Surrogate-model predictions

## monoclinic zirconium dioxide (space group P2_1/c, monoclinic), Cr hopping between interstitial positions, +2 charge state
surrogate r2SCAN meta-GGA results
migration barrier: 2.7 eV

## fluorite-type calcium fluoride (space group Fm-3m, cubic), vanadium hopping between interstitial positions, +5 charge state
ML-estimated r2SCAN meta-GGA results
migration barrier: 2.62 eV

## rhombohedral lithium tantalate (space group R3c, rhombohedral), Fe hopping between interstitial positions, +3 charge state
surrogate r2SCAN meta-GGA results
migration barrier: 2.16 eV

## zircon-type ZrSiO4 (space group I4_1/amd, tetragonal), C hopping between interstitial positions, -2 charge state
estimated r2SCAN meta-GGA results
migration barrier: 1.26 eV

## Si (space group Fd-3m), Ga migration by the vacancy mechanism, diamond-cubic, on Si's site, paired with a vacancy of Si, charge -2
ML-r2SCAN meta-GGA results
migration barrier: 1.12 eV

## 4H-silicon carbide (space group P6_3mc, hexagonal), vacancy-mediated S diffusion on the C sublattice, -1 charge state
ML-HSE06 hybrid DFT results
migration barrier: 3.54 eV

## monoclinic hafnia (space group P2_1/c, monoclinic), N hopping between interstitial positions, -3 charge state
surrogate r2SCAN meta-GGA results
migration barrier: 2.33 eV

## rock-salt magnesium oxide (space group Fm-3m, cubic), Ga hopping between interstitial positions, -1 charge state
ML-predicted HSE06 hybrid DFT results
migration barrier: 0.81 eV